Estimates, from a fitted model

Table. ML-estimated resistivity [microhm-centimetres].
Ta5(GeSn)2 | 110
tetragonal CeMo2Si2N (P4/mmm, tetragonal) | 87
TaAl0.1Ge0.9Ru | 190
WYb2 | 70
TbInB2Pt2 | 47.8
FeMnP0.55Ge0.45 | 216
P63mc Y7Pd3 | 160
ScDyGa12Hg2Fe4 | 66
Rb4Yb9Sb9 | 168
I4/mcm CaNi4Ge2 | 62
hexagonal SnPd2 (P-62m, hexagonal) | 25.8
Lu0.9Ce0.1BRh3 | 58
BaNb2Pd6 | 32.9
LuGa6Ni6 | 36.1
CoFeNiAs2 | 111
CaGe3Rh | 48.6
FeCo4Ga3 | 49.5
MgB1.95C0.05 | 12.6
In2Ir3Te2 | 148
EuAl4Cu | 28.2
Na2MgIn | 18.9
Zr3P11 | 122
Y3Re7 | 89
BaAgSn | 88
Rb3Ni6BS7 | 87
SmPdMn2 | 131
Ho3Rh | 217
osmium trioxide (OsO3) | 14.6
Cs(OsN3)2 | 123
ScAl4Ni | 22.0
hexagonal Ti0.95Ge0.05 (P63/mmc, hexagonal) | 80
Mn5N2 | 195